Machine-learning estimates for materials that may not exist (not calculations)

[ML-HSE06 + SOC] Al0.375Ga0.625As0.8125P0.1875–GaAs1−xPx (x = 0.4375) heterointerface, strained to Al0.375Ga0.625As0.75P0.25 (110) (remark: this method failed a lab check): VBO (first layer − the second layer) = -0.10 eV
[ML-HSE06 + SOC] ZnxMg1−xS (x = 0.0625)–Ga0.625Al0.375As0.8125P0.1875 heterointerface, strained to GaAs0.0625Sb0.9375 (001) (remark: this method failed a lab check): VBO (first layer − the second layer) = -2.01 eV
[ML-HSE06 + SOC] Al0.75Ga0.25As/Al0.9375Ga0.0625As0.75P0.25 on GaAs(001) (remark: this method failed a lab check): VBO (first layer − the second layer) = 0.21 eV
[ML-HSE06 + SOC] GaP1−xSbx (x = 0.4375)–ZnSe1−xTex (x = 0.0625) heterointerface, strained to GaAs (110) (remark: this method failed a lab check): VBO (first layer − the second layer) = 1.11 eV
[ML-HSE06 + SOC] GaAs0.875P0.125/GaAs0.3125Sb0.6875 on InP(001) (remark: this method failed a lab check): VBO (first layer − the second layer) = -0.42 eV
[ML-HSE06 + SOC] In0.0625Ga0.9375As0.8125P0.1875/Al0.875Ga0.125As0.75Sb0.25 on In0.3125Ga0.6875As(001) (remark: this method failed a lab check): VBO (first layer − the second layer) = 0.20 eV
[ML-HSE06 + SOC] InxGa1−xSb (x = 0.125)–AlxGa1−xAs (x = 0.4375) heterointerface, strained to GaAs (001) (remark: this method failed a lab check): VBO (first layer − the second layer) = 1.48 eV
[ML-HSE06 + SOC] GaAs–AlSb heterointerface, strained to In0.625Al0.375As (001) (remark: this method failed a lab check): VBO (first layer − the second layer) = -0.17 eV
[ML-HSE06 + SOC] In0.25Ga0.75As0.4375P0.5625–MgS1−xTex (x = 0.125) heterointerface, strained to GaAs (110) (remark: this method failed a lab check): VBO (first layer − the second layer) = 1.40 eV
[ML-HSE06 + SOC] GaAs1−xSbx (x = 0.5)–Al0.375Ga0.625As0.0625P0.9375 heterointerface, strained to GaP (001) (remark: this method failed a lab check): VBO (first layer − the second layer) = 1.53 eV
[ML-HSE06 + SOC] MgSe0.1875Te0.8125/Hg0.5Cd0.5Te on CdTe(001) (remark: this method failed a lab check): VBO (first layer − the second layer) = -0.88 eV
[ML-HSE06 + SOC] Al0.125Ga0.875As0.5625Sb0.4375–GaAs1−xSbx (x = 0.5) heterointerface, strained to InP (001) (remark: this method failed a lab check): VBO (first layer − the second layer) = -0.08 eV
[ML-HSE06 + SOC] InAs1−xSbx (x = 0.125)–In0.75Al0.0625Ga0.1875As heterointerface, strained to GaSb (110) (remark: this method failed a lab check): VBO (first layer − the second layer) = 0.12 eV
[ML-HSE06 + SOC] Al0.3125Ga0.6875As0.875Sb0.125–AlxGa1−xAs (x = 0.1875) heterointerface, strained to GaAs0.8125Sb0.1875 (110) (remark: this method failed a lab check): VBO (first layer − the second layer) = 0.07 eV
[ML-HSE06 + SOC] InxGa1−xAs (x = 0.5625)–GaAs1−xSbx (x = 0.6875) heterointerface, strained to GaSb (110) (remark: this method failed a lab check): VBO (first layer − the second layer) = -0.39 eV
[ML-HSE06 + SOC] ZnxMg1−xSe (x = 0.75)–In0.25Al0.75As0.375P0.625 heterointerface, strained to GaAs (110) (remark: this method failed a lab check): VBO (first layer − the second layer) = -0.56 eV